trigonal NaTe in P-3m1; ML-r2SCAN+rVV10; magnetic moment: 0.00 μB/atom
orthorhombic Ba2ZrSi2 in Ibam; ML-r2SCAN+rVV10; magnetic moment: 0.00 μB/atom